Approximate values from a learned model for possibly hypothetical materials.

compound & space group & functional & remark & top optical phonon [cm⁻¹] \\
\hline
SrCdB₈O₁₄ & P3̄1m, No. 162 & ML-DFT-r2SCAN & without LO-TO splitting & 1475 \\
LiMgAlF6 & P312 & ML-DFT-r2SCAN & without LO-TO splitting & 630 \\
SrBiNbO₆ & P3̄1c, No. 163 & ML-DFT-r2SCAN & without LO-TO splitting & 666 \\
SrIn₂N₂ & P6₃/mmc, No. 194 & ML-DFT-r2SCAN & without LO-TO splitting & 490 \\
TiV9Ni7Ag7O32 & R3m & ML-DFT-r2SCAN & without LO-TO splitting & 853 \\
BiNbO4 & I41/a & ML-DFT-r2SCAN & without LO-TO splitting & 803 \\
Ba₆MnB₅ & P6₃/mcm, No. 193 & ML-DFT-r2SCAN & without LO-TO splitting & 952 \\
Cs₂Rb₄Na₃Y₃F₁₈ & Amm2, No. 38 & ML-r2SCAN+U & without LO-TO splitting & 475 \\